These calculated values have been blurred a little, so none is exact

We ran approximate HSE06 on Sc_{Hf}–Mg_{Hf} in baddeleyite-type hafnium(IV) oxide and found that its transition level above valence band (0/-1) is 1 eV.
We ran approximate HSE06 on Hᵢ–N_{Si} in Si (elemental silicon) and found that its binding energy (positive if they attract) (Fermi level at the conduction band's bottom) is 1.64 eV.
We ran approximate HSE06 on C_{Si}–C_{Si} in quartz (silicon(IV) oxide) (P3₂21) (remark: C_Si–C_Si(0) may not be converged) and found that its transition level above valence band (+1/0) is 2.37 eV.
We ran approximate HSE06 on Mg_{Zr}–Al_{Zr} in monoclinic zirconium(IV) oxide (P2₁/c) (remark: the host may rearrange around Al_Zr–Mg_Zr(0); the host may rearrange around Al_Zr–Mg_Zr(-1)) and found that its transition level above valence band (0/-1) is 0.88 eV.
We ran approximate HSE06 on Li on Ga's site next to Zn on Ga's site in wurtzite GaN (P63mc) and found that its transition level above valence band (-2/-3) is 1.69 eV.
When Cl on O's site next to Zn on Al's site in α-Al2O3 (R-3c) is calculated with approximate HSE06, the binding energy (positive if they attract) (Fermi level at the valence band's top) is 0.37 eV.
We ran approximate HSE06 on F_{S}–Cl_{S} in 2H-moly disulfide and found that its binding energy (positive if they attract) (Fermi level at the conduction band's bottom) is 0.46 eV.
When diffusion of interstitial boron in InP (indium monophosphide) (charge state +3) is calculated with approximate r2SCAN (remark: The lowest form's or the saddle's largest moves, in the smaller cell and then in HSE06, add up to over 0.8 Å, so HSE06's value is less sure), the migration barrier (in all three dimensions) is 1.07 eV.
We ran approximate HSE06 on La_{Hf}–Al_{Hf} in HfZrO₄ (hafnium zirconate) (Pc) (long-range-ordered alloy) and found that its binding energy (positive if they attract) (Fermi level at mid-gap) is -0.16 eV.
When S_{O}–Mg_{Ga} in beta-gallium sesquioxide (C2/m) is calculated with approximate HSE06, the transition level above valence band (+1/-1) is 2.39 eV.
When Zn on Ga's site next to Zn on Ga's site in InGaZnO4 (P2/m) (an ordered alloy) is calculated with approximate HSE06, the binding energy (positive if they attract) (Zn_Ga(-1) + Zn_Ga(0) → Zn_Ga–Zn_Ga(-1)) is 0.07 eV.
We ran approximate r2SCAN on the tin–vacancy pair moving on the lanthanum sublattice in hexagonal lanthanum sesquioxide (charge state -2) and found that its migration barrier (within the (0 0 1) plane) is 1.41 eV.
We ran approximate r2SCAN on Co migration by the vacancy mechanism in NiSi2 (Fm-3m) (fluorite-type, on Ni's site, paired with a vacancy of Ni) (remark: The final single points moved r2SCAN's barrier by +0.30 eV, so it depends on the k-points, or on which electronic state a run finds; In r2SCAN the search met a form with two or more host atoms on other elements' sites, 2.0 eV under the path's top; The r2SCAN search in 96 sites also met a path whose top is at only about 3.0 eV) and found that its migration barrier (in all three dimensions) is 4.09 eV.
When the antimony–vacancy pair moving on the germanium sublattice in Ge (germanium) (charge state -2, unpaired electrons: 1) is calculated with approximate HSE06 (remark: At the lowest form or the saddle a carrier is only weakly bound, and spreads over much of the supercell; The program warned of excitonic_instability at the lowest form or on the highest hop, so an electronic state may not be the lowest), the migration barrier (in all three dimensions) is 0.84 eV.
When Vac_{Sc}–Zr_{Sc} in bixbyite scandium sesquioxide is calculated with approximate HSE06 (remark: the host may rearrange around Zr_Sc–v_Sc(+2); the host may rearrange around Zr_Sc–v_Sc(+1)), the transition level above valence band (+2/+1) is 0.96 eV.
We ran approximate HSE06 on B on Si's site next to C on Si's site in 4H-SiC (P63mc) and found that its binding energy (positive if they attract) (Fermi level at the valence band's top) is 0.51 eV.
When Vac_{O}–Vac_{O} in zircon-type hafnium(IV) silicate is calculated with approximate HSE06, the transition level above valence band (+2/+1) is 3.14 eV.
We ran approximate HSE06 on Si_{Ga}–O_{As} in GaAs (gallium monoarsenide) (remark: O_As–Si_Ga(-2) has rearranged away from the named sites) and found that its transition level above valence band (0/-2) is 1.41 eV.
When Vac_{O}–F_{O} in cubic yttrium sesquioxide (Ia-3) is calculated with approximate HSE06, the binding energy (positive if they attract) (between neutral defects) is -0.05 eV.
We ran approximate HSE06 on diffusion of interstitial sulfur in rutile germanium(IV) oxide (charge state 0) and found that its migration barrier (along [0 0 1]) is 0.47 eV.
When S_{N}–C_{N} in AlN (aluminium nitride) is calculated with approximate HSE06, the transition level above valence band (+2/+1) is 0.62 eV.